| Compound | Theory | Remark | Unrelaxed work of separation [J/m²] |
|---|---|---|---|
| Os3Lu gate on a-ZrO2 | ML-r2SCAN | a learned potential made the glass | 3.56 |
| Co3Tl on amorphous ZrO2 | ML-r2SCAN | a learned potential made the glass | 0.36 |
| crystalline Hf3ZrC4 gate on a-Al2O3 | ML-r2SCAN | a learned potential made the glass | 1.49 |
| Mo3Rh gate on a-HfO2 | ML-r2SCAN | a learned potential made the glass | 2.66 |
| MoRh gate on a-SiO2 | ML-r2SCAN | a learned potential made the glass | 1.09 |
| largely disordered BaTi on amorphous ZrO2 | ML-r2SCAN | a learned potential made the glass | 3.59 |
| crystalline Ti3PdC4 gate on a-HfO2 | ML-r2SCAN | a learned potential made the glass | 1.67 |
| largely disordered ReTl gate on a-Al2O3, with 7 O/nm² at the interface | ML-r2SCAN | a learned potential made the glass | 1.71 |
| PtGa gate on a-HfSiO4 | ML-r2SCAN | a learned potential made the glass | 0.57 |
| crystalline HfYC2 gate on a-ZrO2, with 7 O/nm² at the interface | ML-r2SCAN | a learned potential made the glass | 3.08 |
| crystalline TaZrC2 gate on a-ZrO2 | ML-r2SCAN | a learned potential made the glass | 2.06 |
| IrTl on amorphous ZrO2 | ML-r2SCAN | a learned potential made the glass | 0.32 |